MgNiO2 (R-3), absolute temperature 300 K | ML-r2SCAN+U | lattice thermal conductivity of a polycrystal with 100 nm grains: 12.6 W/m·K
NaYGeTe4 (I-4), absolute temperature 300 K | ML-r2SCAN+rVV10 | lattice thermal conductivity of a polycrystal with 100 nm grains: 0.45 W/m·K
ZnNiSc4O8 (R3m), absolute temperature 300 K | ML-r2SCAN+U | lattice thermal conductivity of a polycrystal with 100 nm grains: 4.8 W/m·K
Cs3Ga2F9 (P63/mmc), absolute temperature 300 K | ML-r2SCAN+U | lattice thermal conductivity of a polycrystal with 100 nm grains: 0.70 W/m·K
Ba2CdBr6 (P21/c), absolute temperature 300 K | ML-r2SCAN+rVV10 | lattice thermal conductivity of a polycrystal with 100 nm grains: 0.48 W/m·K
SnP2S7 (P21), absolute temperature 300 K | ML-r2SCAN+U | lattice thermal conductivity of a polycrystal with 100 nm grains: 1.37 W/m·K
Mg4Mn3Nb4CoO18 (P-3c1), absolute temperature 300 K | ML-r2SCAN+U | lattice thermal conductivity of a polycrystal with 100 nm grains: 3.15 W/m·K
MgSe2O6F2 (P-3), absolute temperature 300 K | ML-r2SCAN+rVV10 | lattice thermal conductivity of a polycrystal with 100 nm grains: 1.68 W/m·K
RbCeCr3Se2O3 (P1), absolute temperature 300 K | ML-r2SCAN | lattice thermal conductivity of a polycrystal with 100 nm grains: 1.57 W/m·K
Sr3Be2B4Se3O20 (P2/c), absolute temperature 300 K | ML-r2SCAN | lattice thermal conductivity of a polycrystal with 100 nm grains: 1.74 W/m·K
LiBaPO4 (P31c), at 300 K | ML-r2SCAN | lattice thermal conductivity of a polycrystal with 100 nm grains: 0.89 W/m·K
K7Mg3Ru2Nb2O12F9 (P4/nmm), absolute temperature 300 K | ML-r2SCAN | lattice thermal conductivity of a polycrystal with 100 nm grains: 3.16 W/m·K
magnesium hexafluorosilicate (R-3), absolute temperature 300 K | ML-r2SCAN | lattice thermal conductivity of a polycrystal with 100 nm grains: 6.4 W/m·K
Ra2Hf3O8 (C2/m), at 300 K | ML-r2SCAN | lattice thermal conductivity of a polycrystal with 100 nm grains: 3.18 W/m·K
La2ScInO6 (P21/c), absolute temperature 300 K | ML-r2SCAN | lattice thermal conductivity of a polycrystal with 100 nm grains: 2.68 W/m·K
Ra3Al10HfO20 (C2/m), absolute temperature 300 K | ML-r2SCAN | lattice thermal conductivity of a polycrystal with 100 nm grains: 2.47 W/m·K
LaIn(PO4)2 (I-4), absolute temperature 300 K | ML-r2SCAN | lattice thermal conductivity of a polycrystal with 100 nm grains: 1.76 W/m·K
As2TeSe2 (R3m), at 300 K | ML-r2SCAN+rVV10 | lattice thermal conductivity of a polycrystal with 100 nm grains: 1.16 W/m·K
ZnPdMn3O8 (R-3m), absolute temperature 300 K | ML-r2SCAN+U | lattice thermal conductivity of a polycrystal with 100 nm grains: 6.9 W/m·K
tristrontium silicate (P63mc), absolute temperature 300 K | ML-r2SCAN | lattice thermal conductivity of a polycrystal with 100 nm grains: 1.90 W/m·K
Ca5BaTe6 (C2/m), absolute temperature 300 K | ML-r2SCAN | lattice thermal conductivity of a polycrystal with 100 nm grains: 2.72 W/m·K
Sc3AsO3 (P21/m), absolute temperature 300 K | ML-r2SCAN+rVV10 | lattice thermal conductivity of a polycrystal with 100 nm grains: 4.08 W/m·K
Sr2Eu4Co3P6O24 (P-1), absolute temperature 300 K | ML-r2SCAN+U | lattice thermal conductivity of a polycrystal with 100 nm grains: 1.15 W/m·K
ThSn2GeO8 (I-42m), at 300 K | ML-r2SCAN | lattice thermal conductivity of a polycrystal with 100 nm grains: 5.4 W/m·K
ordered K0.875Rb0.125Sb0.25As0.75 (Pmm2), absolute temperature 300 K | ML-r2SCAN+rVV10 | lattice thermal conductivity of a polycrystal with 100 nm grains: 0.44 W/m·K
Na2InMoF8 (Cmmm), at 300 K | ML-r2SCAN+U | lattice thermal conductivity of a polycrystal with 100 nm grains: 2.61 W/m·K
InSn3N5 (P212121), at 300 K | ML-r2SCAN | lattice thermal conductivity of a polycrystal with 100 nm grains: 7.6 W/m·K
Sr3Cr2Ti3O12 (P21/m), absolute temperature 300 K | ML-r2SCAN+U | lattice thermal conductivity of a polycrystal with 100 nm grains: 3.39 W/m·K
SrAl2TeO3N2 (P212121), absolute temperature 300 K | ML-r2SCAN | lattice thermal conductivity of a polycrystal with 100 nm grains: 1.83 W/m·K
NiScAsO6 (P-31c), at 300 K | ML-r2SCAN+U | lattice thermal conductivity of a polycrystal with 100 nm grains: 7.2 W/m·K
Na3WF7 (Cm), absolute temperature 300 K | ML-r2SCAN+U | lattice thermal conductivity of a polycrystal with 100 nm grains: 1.15 W/m·K
ScOsO4 (P-421m), absolute temperature 300 K | ML-r2SCAN+U | lattice thermal conductivity of a polycrystal with 100 nm grains: 9.7 W/m·K